Every entry in this file is a machine-learned estimate of what the listed functional would return, not a calculated or measured result. Some random noise has been added.

Next is an interface between TaRh3 and Si(001) containing gallium on a host lattice site (remark: an idealized interface), where ML-r2SCAN meta-GGA puts the segregation energy at -1.13 eV.
The table lists the ML-r2SCAN meta-GGA segregation energy (dopant energy at the best interface site minus that inside the semiconductor) for the a-La0.6Al0.4O1.5/Ge(001) interface with the manganese interstitial (remark: an idealized interface; a learned potential made the glass) as -1.64 eV.
For F on Ge's site next to interstitial Li in diamond-cubic Ge (Fd-3m), the E_b for neutral pair from neutral constituents (positive means attraction) expected from ML-HSE06 hybrid DFT is about 1.62 eV.
In ML-r2SCAN+rVV10, the relaxed separation work (lower of the values for leaving the impurity on the film or on the substrate) associated with rock salt-structured NbN(110) covered first with chromium at a coverage of 0.19 ML and then with Cr(110) (remark: this method has passed no lab check, and failed one on pairs that react) is 4.2 J/m2.
Note that the ML-r2SCAN meta-GGA dopant segregation energy (positive if the dopant prefers the semiconductor interior to every interface site) for substitutional aluminum on the Si site placed at the a-Al2Ti2O7-on-Si(001) interface (remark: an idealized interface; a learned potential made the glass) is about -0.9 eV.
The film-substrate work of separation (including relaxation, with the impurity remaining on the surface where it is more stable) that ML-r2SCAN+rVV10 assigns to the Ir(001)/ruthenium diboride-structured RuB2(110) stack with a sheet density of 1.1e15 hydrogen atoms per cm² between the layers (remark: this method has passed no lab check, and failed one on pairs that react) is 3.0 J/m2.
The ML-r2SCAN+rVV10 value of the relaxed adhesion energy (work per area to split the interface, minimized over which surface keeps the impurity) for CuPd(110) bonded to X1 oxyorthosilicate-structured La2SiO5(-101) with fluorine impurities at 8.3e14 cm⁻² in between (remark: this method failed a lab check: a work of adhesion's change between two substrates) is 1.7 J/m2.
System: Cu on Si's site next to Ta on Si's site in zinc-blende SiGe (F-43m, an ordered alloy); functional: ML-HSE06 hybrid DFT; binding energy of the complex (energy cost of separating the pair) for neutral pair from neutral constituents: 1.4 eV.
